Surrogate-model predictions

monoclinic HfO2 (space group P21/c), Lu on Hf's site next to interstitial Ni | ML-estimated HSE06 (remark: shallow levels aren't counted) | transition level above valence band (+1/0) 2.5 eV
2H-tungsten diselenide, N$_{\mathrm{Se}}$–La$_{\mathrm{W}}$ center | surrogate HSE06 | binding energy (positive if they attract) (Fermi level at mid-gap) 0.35 eV
wurtzite AlN (space group P63mc), Mn on Al's site next to Zr on Al's site | ML-predicted HSE06 (remark: shallow levels aren't counted) | transition level below conduction band (+3/+2) 5.57 eV
ordered Hf$_{0.5}$Zr$_{0.5}$O$_{2}$ (space group #7), Al$_{\mathrm{Zr}}$–Ag$_{\mathrm{Zr}}$ center, ordered alloy | estimated HSE06 (remark: shallow levels aren't counted) | transition level above valence band (-2/-3) 2.1 eV